TlPm3Te2 (C2/c) was studied in ML-r²SCAN+rVV10, where its Drude plasma frequency equals 2.14 eV.

Within ML-r²SCAN+rVV10, amorphous As38Ge8Se54 (remark: a learned potential made the glass) is found to have a density (d) of 4.37 g cm⁻³.

LaGaPtSb2 (P4/nmm, No. 129) was studied in ML-r²SCAN, where its formation energy equals -0.82 eV atom⁻¹.

Within ML-r²SCAN+rVV10 with HSE06 band edges, the cubic Rb3AuO(110)/rhombohedral RbLuS2(10-11) heterojunction, fit 2 is found to have a valence band offset (Rb3AuO relative to RbLuS2) of 1.79 eV.

Zinc vacancy (Va_Zn) diffusion in Ta3V4ZnGa4 (P63/mmc, No. 194) (path: the easiest) was studied in ML-r²SCAN on a learned potential's paths, where its migration energy equals 1.60 eV.

The (2-10) surface of C20H14Br4N6O6 (P-1) (from the bulk band edges) was studied in ML-r²SCAN, where its ionisation energy equals 5.92 eV.

Within ML-r²SCAN, the (01-12) facet of SrMn4S8 (R-3m, No. 166) is found to have an E_vac − EF of 5.35 eV.

Within ML-r²SCAN+rVV10, NiAl(110) on LaGaO3(100) (orthorhombic perovskite structure) (remark: this method failed a lab check) is found to have an interface separation energy of 1.51 J/m².

Within ML-r²SCAN+rVV10, Cr2Se2S (Pbcn, No. 60) is found to have a mh* of 0.66 mₑ.

amorphous Ta91La9 oxide was studied in ML-r²SCAN with HSE06's shift (remark: a learned potential made the glass; this method failed a lab check), where its predicted E_Tauc equals 4.70 eV.

Within ML-HSE06, on the structure from r²SCAN+rVV10, Tl2CoCl4 (P21/m, No. 11) is found to have an electronic contribution to the relative permittivity at the HSE06 level of 3.64.

The (112) facet of MgHfN2 (I-42d, No. 122) (from the bulk band edges) was studied in ML-HSE06, where its ionisation energy equals 4.73 eV.